Learned estimates of DFT results for real and hypothetical materials (not simulated directly):

We ran ML-RPBE on a (411) slab of tetragonal Rh5Hf4 [I4/mmm] and found that its adsorption energy of CO by RPBE is -1.80 eV.
When a (001) slab of monoclinic Mo7Mg3O24 [P21] is calculated with ML-RPBE, the adsorption energy of H by RPBE is -0.53 eV.
We ran an ML model of the study of adsorption in HSE06 (starting from r²SCAN's structures) on a (102) slab of orthorhombic Co2Si and found that its adsorption energy of H by HSE06 is -0.77 eV.
We ran ML-DFT (r2SCAN) on a (001) slab of orthorhombic Pd4CuSbS6 [C222] and found that its adsorption energy of H2O by r2SCAN is -0.58 eV.
When a (112) slab of tetragonal SnAlNi6 [P4/mmm] is calculated with ML-RPBE, the adsorption energy of H by RPBE is -0.70 eV.
When a (101) slab of tetragonal In2Rh2Ba [P4/nmm] is calculated with ML-RPBE, the adsorption energy of OH by RPBE is -0.70 eV.
When a (10-11) slab of rhombohedral IrPdTe6 [R-3] is calculated with ML-DFT (r2SCAN), the adsorption energy of N by r2SCAN is 1.92 eV.
When the (21-30) surface of Mn2GaS4 [P-6] is calculated with ML-BEEF-vdW, on RPBE's structures, the adsorption energy of CO by BEEF-vdW is -0.43 eV.
When a (130) slab of orthorhombic VTi2N3 [Immm] is calculated with ML-DFT (r2SCAN), the adsorption energy of O by r2SCAN is -0.70 eV.
When a (100) slab of tetragonal Mg2GeIr5C2 [P4/mbm] is calculated with ML-RPBE, the adsorption energy of H by RPBE is -0.66 eV.
We ran ML-RPBE on a (001) slab of triclinic Rh10As3Te17 [P1] and found that its adsorption energy of H by RPBE is -0.13 eV.
We ran ML-RPBE on a (100) slab of cubic Sn3Sr [Pm-3m] and found that its adsorption energy of H by RPBE is 0.37 eV.
When a (0001) slab of trigonal AlPrTeO6 [P-31c] is calculated with an ML model of the study of adsorption in HSE06 (starting from r²SCAN's structures), the adsorption energy of H by HSE06 is 0.18 eV.
We ran an ML model of the study of adsorption in HSE06+D4 (starting from r²SCAN's structures) on a (001) slab of orthorhombic CuRu2W [Cmcm] and found that its adsorption energy of O by HSE06+D4 is -1.03 eV.
We ran ML-RPBE on the (10-10) surface of O2Be3Mg [P63/mmc] and found that its adsorption energy of H by RPBE is -0.25 eV.
We ran an ML model of the study of adsorption in HSE06 (starting from r²SCAN's structures) on a (001) slab of orthorhombic ZnNi2Y [Pmma] and found that its adsorption energy of F by HSE06 is -2.28 eV.